Approximate values: calculated results with some random noise added.

As for the V_Hf-V_O associate in baddeleyite-type hafnium oxide, the lowest energy found relative to the nearest pair (charge -2, 4.98 Å apart) with approximate r²SCAN comes out at 1.88 eV.
We consider the Te_As-Zn_Ga associate in gallium arsenide, for which the approximate r²SCAN lowest energy found relative to the nearest pair (charge 0, 4.7 Å apart) is about 0.3 eV.
For the V_Hf-V_O associate in monoclinic hafnium oxide, the lowest energy found relative to the nearest pair (charge -2, 4.28 Å apart) at the approximate r²SCAN level of theory is 1.8 eV.
For reference, the approximate r²SCAN lowest energy found relative to the nearest pair (charge -2, 4.36 Å apart) for the Al_Si-Al_Si associate in 4H-silicon carbide (P6_3mc, no. 186) is -0.3 eV.
The table lists the approximate r²SCAN lowest energy found relative to the nearest pair (charge 0, 4.91 Å apart) for F on O's site next to Y on Zr's site in ZrSiO4 (I41/amd) as about 0.32 eV.
In this work, the lowest energy found relative to the nearest pair (charge -4, 4.54 Å apart) for the Ti_Hf-V_Hf associate in monoclinic hafnium oxide (remark: Ti_Hf–v_Hf(-4) may not be converged; Ti_Hf–v_Hf can rearrange into a lower defect) at the approximate r²SCAN level is about 0.5 eV.
Going by approximate r²SCAN, the lowest energy found relative to the nearest pair (charge -1, 4.03 Å apart) for the C_O-F_O associate in monoclinic hafnium oxide should be about 0.14 eV.
For the B_Si-S_C associate in 4H-silicon carbide (P6_3mc, no. 186), approximate r²SCAN gives the lowest energy found relative to the nearest pair (charge +1, 3.61 Å apart) as about 1.5 eV.
